crystal & symmetry & theory & formation energy [eV/atom] \\
\hline
AlCr$_{12}$Rh$_7$O$_{48}$ (aluminum chromium rhodium oxide) & #1 & ML-r2SCAN+U & -1.52 \\